All results below come from a machine-learned surrogate that estimates what the named method would give; none is a calculation or measurement. Some random noise has been added.

The ML-predicted r2SCAN value of the bulk-to-interface transfer energy (dopant energy at the best interface site minus that in the semiconductor) for the As_Ge substitutional defect at the interface of Gd3Si5 on Ge(001) (remark: an idealized interface) is -1.7 eV.
The value we adopt for the ML-predicted r2SCAN best-site segregation energy (interface minus semiconductor interior) of interstitial Hf at the interface that Si(001) forms with PtZn (relaxed from COD 1522602) (remark: an idealized interface) is -2.7 eV.
Within ML-predicted r2SCAN, the dopant segregation energy for a single Au interstitial located at the Si(001)/amorphous TaYO4 boundary (remark: an idealized interface; a learned potential made the glass) comes to about -1.83 eV.
The ML-predicted r2SCAN segregation energy (dopant energy at the best interface site minus that inside the semiconductor) for the B_Ge substitutional defect sitting between the Pt3Si film and the Ge(001) surface (remark: an idealized interface) is -0.16 eV.
In the case of Al at an interstitial site placed at the SrSi (relaxed from COD 1538529)-on-SiGe(110) interface (remark: an idealized interface), the bulk-to-interface segregation energy from ML-predicted r2SCAN is -2.5 eV.
The ML-predicted r2SCAN result for the segregation energy (best interface site versus semiconductor bulk, negative values favour pile-up) of Al substituting for Si at the junction of TiAl2 (relaxed from COD 1528043) and Si(001) (remark: an idealized interface) is -0.8 eV.
If you need the best-site segregation energy for one Mo atom in an interstitial position at the PtGe2/Si(001) interface (remark: an idealized interface), ML-predicted r2SCAN gives -1.2 eV.
ML-predicted r2SCAN | C substituting for Si at the buried interface of TaPt2-covered Si(001) (remark: an idealized interface) | interface segregation energy | -0.9 eV
In ML-predicted r2SCAN, the segregation energy associated with an interstitial W atom in the interfacial region of Mo/Ge(110) (remark: an idealized interface) is -3.8 eV.
Evaluating the interface segregation energy (referenced to the dopant inside the semiconductor, negative if the best interface site attracts it) for a single B atom replacing Si at the Si(001) face beneath a layer of Er (remark: an idealized interface) with ML-predicted r2SCAN gives -0.91 eV.
[ML-predicted r2SCAN] The segregation energy per dopant atom for the Zr_i defect where Sr meets Si(110) (remark: an idealized interface) is -2.1 eV.
For an interface between Mo2C and SiGe(001) containing a substitutional Sb atom (remark: an idealized interface), we find the ML-predicted r2SCAN segregation energy to be -1.2 eV.
Next is a single vanadium interstitial at the Ge(111) face beneath a layer of ZrSi2 (C49) (remark: an idealized interface), where ML-predicted r2SCAN puts the segregation energy at -2.15 eV.
